Surrogate-model predictions

estimated HSE06 run on AlN (aluminum nitride), defect pair of substitutional Ti on the Al site and Na in an interstitial position (remark: shallow levels aren't counted) finished: transition level above valence band (0/-1) = 5.52 eV
ML-predicted HSE06 run on Si (silicon), defect pair of a substitutional B impurity and a substitutional Pd impurity (remark: shallow levels aren't counted) finished: transition level above valence band (0/-1) = 0.7 eV
ML-HSE06 run on monoclinic zirconium dioxide in P21/c, monoclinic, defect pair of substitutional S on the O site and H in an interstitial position (remark: shallow levels aren't counted) finished: transition level above valence band (+3/+1) = 1.79 eV
ML-predicted HSE06 run on monoclinic hafnia in P21/c, monoclinic, defect pair of substitutional Na on the Hf site and substitutional Ti on the Hf site (remark: shallow levels aren't counted) finished: transition level above valence band (0/-1) = 0.82 eV
ML-estimated HSE06 run on β-gallium(III) oxide in C2/m, monoclinic, defect pair of substitutional Y on the Ga site and C in an interstitial position (remark: shallow levels aren't counted) finished: transition level above valence band (+2/+1) = 2.31 eV
ML-HSE06 run on β-Si3N4 in P63/m, Ba on Si's site next to Si on N's site (remark: shallow levels aren't counted) finished: transition level above valence band (+1/0) = 2.45 eV
ML-predicted HSE06 run on alpha-quartz silicon dioxide, defect pair of substitutional Sn on the Si site and a Si-site vacancy (remark: shallow levels aren't counted) finished: transition level above valence band (0/-1) = 3.19 eV
estimated HSE06 run on monoclinic ordered Hf0.5Zr0.5O2 in Pc, monoclinic, defect pair of substitutional C on the Zr site and substitutional Sr on the Hf site, alloy with ordered site occupancy (remark: shallow levels aren't counted) finished: transition level above valence band (-2/-4) = 4.74 eV
surrogate HSE06 run on 4H-silicon carbide, defect pair of substitutional Hf on the C site and substitutional S on the C site (remark: shallow levels aren't counted) finished: transition level above valence band (+2/+1) = 2.53 eV
ML-estimated HSE06 run on GaN (gallium(III) nitride), defect pair of substitutional Si on the N site and a Ga-site vacancy (remark: shallow levels aren't counted) finished: transition level above valence band (0/-2) = 2.44 eV
ML-estimated HSE06 run on anatase titania, defect pair of substitutional Sb on the Ti site and Cu in an interstitial position (remark: shallow levels aren't counted) finished: transition level above valence band (+2/0) = 3.65 eV
surrogate HSE06 run on corundum (aluminum oxide), defect pair of substitutional Cl on the O site and substitutional S on the O site (remark: shallow levels aren't counted) finished: transition level above valence band (+1/-1) = 7.65 eV
surrogate HSE06 run on rutile stannic oxide in P42/mnm, tetragonal, defect pair of substitutional Be on the Sn site and substitutional In on the Sn site (remark: shallow levels aren't counted) finished: transition level above valence band (-2/-3) = 2.06 eV
surrogate HSE06 run on MgO in Fm-3m, Fe on Mg's site next to Hf on Mg's site (remark: shallow levels aren't counted) finished: transition level above valence band (+2/+1) = 4.95 eV
ML-predicted HSE06 run on bixbyite indium(III) oxide in Ia-3, cubic, defect pair of substitutional Cu on the In site and substitutional Zr on the In site (remark: shallow levels aren't counted) finished: transition level above valence band (+2/+1) = 0.15 eV
estimated HSE06 run on cubic diamond (carbon), defect pair of a substitutional Cd impurity and Mn in an interstitial position (remark: shallow levels aren't counted) finished: transition level above valence band (0/-1) = 3.26 eV
estimated HSE06 run on tetragonal HfSiO4 (hafnium orthosilicate) in I41/amd, tetragonal, defect pair of substitutional Mg on the Si site and substitutional Ni on the Hf site (remark: shallow levels aren't counted) finished: transition level above valence band (+2/+1) = 0.04 eV
ML-estimated HSE06 run on monoclinic InGaZnO4 (IGZO) in P2/m, monoclinic, defect pair of substitutional Ag on the Ga site and substitutional Ta on the In site, alloy with ordered site occupancy (remark: shallow levels aren't counted) finished: transition level above valence band (+2/+1) = 0.34 eV
ML-estimated HSE06 run on α-quartz GeO2 in P3121, Al on Ge's site next to interstitial Fe (remark: shallow levels aren't counted) finished: transition level above valence band (+2/+1) = 0.09 eV
surrogate HSE06 run on GaAs (gallium(III) arsenide), defect pair of antisite Ga on the As sublattice and substitutional Mg on the Ga site (remark: shallow levels aren't counted) finished: transition level above valence band (+1/0) = 0.13 eV
estimated HSE06 run on rhombohedral LaAlO3 in R-3c, C on La's site next to F on O's site (remark: shallow levels aren't counted) finished: transition level above valence band (+3/+2) = 0.26 eV
ML-predicted HSE06 run on ZnO (zinc(II) oxide), defect pair of substitutional Sn on the Zn site and vanadium in an interstitial position (remark: shallow levels aren't counted) finished: transition level above valence band (+3/+2) = 1.57 eV
surrogate HSE06 run on molybdenite (molybdenum disulphide) in P63/mmc, hexagonal, defect pair of substitutional Ca on the Mo site and substitutional O on the S site (remark: shallow levels aren't counted) finished: transition level above valence band (0/-1) = 0.32 eV
surrogate HSE06 run on ceria (cerium dioxide), defect pair of Na in an interstitial position and Ni in an interstitial position (remark: shallow levels aren't counted) finished: transition level above valence band (+2/+1) = 2.36 eV